# Output of a DFT surrogate for possibly hypothetical materials (not first-principles results)

ML-r²SCAN+rVV10 with HSE06 band edges run on KH (100) (Fm3̄m) on InS (100) (Pnnm) finished: valence-band offset (KH minus InS) = 1.74 eV
ML-r²SCAN+rVV10 with HSE06 band edges run on ZrO₂ (100) (Pca2₁) on CuInS₂ (101) (I4̄2d) finished: valence-band offset (ZrO₂ minus CuInS₂) = -3.03 eV
ML-r²SCAN+rVV10 with HSE06 band edges run on BN (110) (F4̄3m) on HfZrO₄ (001) (P2₁) [ferroelectric hafnia (100)] finished: valence-band offset (BN minus HfZrO₄) = 1.52 eV
ML-r²SCAN+rVV10 with HSE06 band edges run on AgInSe₂ (110) (I4̄2d) on HfO₂ (111) (Fm3̄m) finished: valence-band offset (AgInSe₂ minus HfO₂) = 2.39 eV
ML-r²SCAN+rVV10 with HSE06 band edges run on AlAs (110) (F4̄3m) on RuSi (100) (P2₁3) finished: valence-band offset (AlAs minus RuSi) = -0.63 eV
ML-r²SCAN+rVV10 with HSE06 band edges run on R-3c Ga2O3(01-12) on P63/mmc K3Sb(0001) finished: valence-band offset (Ga₂O₃ minus K₃Sb) = -3.55 eV
ML-r²SCAN+rVV10 with HSE06 band edges run on HfZrO₄ (001) (P1̄) [baddeleyite (001)] on CuBS₂ (101) (I4̄2d), lattice match 2 finished: valence-band offset (HfZrO₄ minus CuBS₂) = -2.79 eV
ML-r²SCAN+rVV10 with HSE06 band edges run on BaF₂ (110) (Fm3̄m) on CdP₂ (100) (Pna2₁) finished: valence-band offset (BaF₂ minus CdP₂) = -4.78 eV
ML-r²SCAN+rVV10 with HSE06 band edges run on OsAl₂ (101) (I4/mmm) on ZnO (112̄0) (P6₃mc) finished: valence-band offset (OsAl₂ minus ZnO) = 2.34 eV
ML-r²SCAN+rVV10 with HSE06 band edges run on BaMg₂As₂ (0001) (P3̄m1) on CdSe (112̄0) (P6₃mc) finished: valence-band offset (BaMg₂As₂ minus CdSe) = 0.62 eV
ML-r²SCAN+rVV10 with HSE06 band edges run on CaCN₂ (011̄2) (R3̄m) on InSb (110) (F4̄3m) finished: valence-band offset (CaCN₂ minus InSb) = -1.76 eV
ML-r²SCAN+rVV10 with HSE06 band edges run on AlGaAs₂ (100) (P4̄m2) [zincblende (110)] on LiF (100) (Fm3̄m) finished: valence-band offset (AlGaAs₂ minus LiF) = 6.11 eV
ML-r²SCAN+rVV10 with HSE06 band edges run on CuRhO₂ (101̄4) (R3̄m) on AlGaAs₂ (112) (P4̄m2) [zincblende (110)] finished: valence-band offset (CuRhO₂ minus AlGaAs₂) = -0.54 eV
ML-r²SCAN+rVV10 with HSE06 band edges run on BaAgP (101̄0) (P6₃/mmc) on Ag₃PS₄ (100) (Pmn2₁) finished: valence-band offset (BaAgP minus Ag₃PS₄) = 1.68 eV
ML-r²SCAN+rVV10 with HSE06 band edges run on SrSe (100) (Fm3̄m) on CaTe (100) (Fm3̄m), lattice match 2 finished: valence-band offset (SrSe minus CaTe) = -0.79 eV
ML-r²SCAN+rVV10 with HSE06 band edges run on Pm-3m Mg3NF3(100) on I-42d CuGaS2(101) finished: valence-band offset (Mg₃NF₃ minus CuGaS₂) = -1.55 eV